Machine-learning estimates, not calculations

zinc-blende SiGe in F-43m, N on Ge's site next to interstitial Be, an ordered alloy
functional: ML-HSE06
remark: shallow levels aren't counted
donor ionization energy (+1/0): 0.43 eV

alpha-quartz SiO<sub>2</sub>, Hf-for-Si substitution neighboring a Zn-for-Si substitution (Hf<sub>Si</sub>–Zn<sub>Si</sub>)
functional: ML-estimated HSE06
remark: shallow levels aren't counted
(0/-1) CTL below the CBM: 5.43 eV

HfZrO4 in Pc, Sr on Hf's site next to W on Zr's site, an ordered alloy
functional: surrogate HSE06
remark: shallow levels aren't counted
(-1/-2) CTL below the CBM: 1.62 eV

cubic calcium fluoride (CaF<sub>2</sub>) in Fm-3m, No. 225, Ga-for-Ca substitution neighboring a Ta-for-Ca substitution (Ga<sub>Ca</sub>–Ta<sub>Ca</sub>)
functional: surrogate HSE06
remark: shallow levels aren't counted
(0/-1) CTL below the CBM: 1.31 eV

rhombohedral perovskite LaAlO<sub>3</sub>, P-for-Al substitution neighboring a Si-for-Al substitution (P<sub>Al</sub>–Si<sub>Al</sub>)
functional: ML-estimated HSE06
remark: shallow levels aren't counted
(0/-1) CTL below the CBM: 0.04 eV

baddeleyite-type HfO<sub>2</sub>, P-for-O substitution neighboring a Ta-for-Hf substitution (P<sub>O</sub>–Ta<sub>Hf</sub>)
functional: ML-HSE06
remark: shallow levels aren't counted
(+2/0) CTL below the CBM: 3.52 eV

4H-SiC in P6<sub>3</sub>mc, No. 186, B-for-Si substitution neighboring a Cl interstitial defect (B<sub>Si</sub>–Cl<sub>i</sub>)
functional: ML-HSE06
remark: shallow levels aren't counted
donor ionization energy (+1/0): 3.11 eV

c-In<sub>2</sub>O<sub>3</sub>, Cl-for-O substitution neighboring a Zn-for-In substitution (Cl<sub>O</sub>–Zn<sub>In</sub>)
functional: ML-predicted HSE06
remark: shallow levels aren't counted
(+2/+1) CTL below the CBM: 2.44 eV

wurtzite ZnO in P6<sub>3</sub>mc, No. 186, Ge-for-Zn substitution neighboring a Sn-for-Zn substitution (Ge<sub>Zn</sub>–Sn<sub>Zn</sub>)
functional: ML-predicted HSE06
remark: shallow levels aren't counted
(+2/+1) CTL below the CBM: 0.08 eV

zinc blende GaP, Fe interstitial defect neighboring a H interstitial defect (Fe<sub>i</sub>–H<sub>i</sub>)
functional: ML-HSE06
remark: shallow levels aren't counted
donor ionization energy (+1/0): 1.48 eV

wurtzite GaN in P63mc, Li on Ga's site next to Mo on Ga's site
functional: estimated HSE06
remark: shallow levels aren't counted
(0/-1) CTL below the CBM: 0.76 eV

diamond-cubic Ge, substitutional P neighboring a Na interstitial defect (P<sub>Ge</sub>–Na<sub>i</sub>)
functional: estimated HSE06
remark: shallow levels aren't counted
(+2/0) CTL below the CBM: 0.23 eV